A fitted model's guesses (not simulated directly):

We ran ML-DFT-r2SCAN on the (010) surface of CoGa3O6 (space group Pbam) and found that its valence band maximum below the vacuum level is 6.71 eV.
When the GaAs/Ge0.65625Si0.34375 heterojunction, pseudomorphic on GaAs(001) is calculated with ML-HSE06 + spin-orbit coupling (remark: this method failed a lab check), the band offset CBM(Si0.34375Ge0.65625) − CBM(GaAs) is -0.08 eV.
We ran ML-HSE06 + spin-orbit coupling on the In0.5Al0.125Ga0.375As0.6875P0.3125/Ga0.6875In0.3125As heterojunction, pseudomorphic on In0.4375Al0.5625As0.5P0.5(001) (remark: this method failed a lab check) and found that its band offset CBM(In0.3125Ga0.6875As) − CBM(In0.5Al0.125Ga0.375As0.6875P0.3125) is -0.22 eV.
When the GaSb/In0.1875Al0.3125Ga0.5As0.375Sb0.625 heterojunction, pseudomorphic on InP(001) is calculated with ML-HSE06 + spin-orbit coupling (remark: this method failed a lab check), the band offset CBM(In0.1875Al0.3125Ga0.5As0.375Sb0.625) − CBM(GaSb) is -0.11 eV.